Source of all values: a machine-learned model estimating the named method's output, not calculations or measurements. Some random noise has been added.

The short answer is that the ML-HSE06 stepwise interstitial binding energy for the B_i defect added to the dopant-decorated vacancy Al2V in diamond-cubic Ge (Fd-3m) (remark: all defects neutral) is 4.9 eV.
In the ML-HSE06 description of Cd on Ge's site next to interstitial Al in diamond-cubic Ge (Fd-3m), the pair binding energy (neutral defects, positive means attraction) is 1.73 eV.
Next is polar orthorhombic hafnia-structured ZrO2 (100) covered first with zirconium at an areal density of 11.7 nm^-2 and then with Cd (0001) (remark: this method failed a lab check: a work of adhesion's change between two substrates), where ML-r²SCAN+rVV10 puts the interfacial work of separation (both surfaces relaxed, impurity retained by the one that binds it more strongly) at 2.2 J m-2.
In ML-HSE06, the total binding energy (fully separated minus clustered, neutral charge states throughout) associated with the GaSi3V cluster in α-Ge is 0.81 eV.
Note that the ML-HSE06 binding energy E_b (neutral defects, > 0 is attractive) for a substitutional zirconium atom paired with a niobium interstitial defect in Si is 1.2 eV.
For the energy of segregation (dopant at the optimal interface site minus dopant in the semiconductor) for the chromium interstitial sitting between the Cd (hcp) film and the Si (100) surface (remark: an idealized interface), the ML-r2SCAN value is -0.6 eV.
The value we adopt for the ML-r2SCAN work of separation after relaxation of the Rh (001)/La2SiO5 (-101) boundary decorated with 9.0e14 sulfur atoms per square centimetre (remark: not checked against measurements) is 0.03 J m-2.
We report the ML-HSE06 binding energy (positive if they attract) (between neutral defects) for the Se-vacancy pair (SeO–VHf) in m-hafnium oxide as about 5.5 eV.
Entry for Li on Ga's site next to interstitial Au in zinc-blende GaP (F-43m): ML-HSE06 complex binding energy (neutral pair from neutral constituents, > 0 is attractive) = 2.72 eV.
Property: relaxed work of separation (cost per unit area of detaching the film, with the impurity on the more favourable face); system: the interface between Bi (0001) and N-terminated tungsten carbide-structured TaN (10-12) containing 12.7 atoms/nm² of sulfur (remark: this method has passed no lab check, and failed one on pairs that react); ML-r²SCAN+rVV10 value: about 0.26 J m-2.
The ML-r2SCAN interfacial work of separation for an interface holding 3.8 nitrogen atoms per square nanometre between Sb (0001) and B-terminated ZrB2 (0001) (remark: not checked against measurements) is 0.3 J m-2.
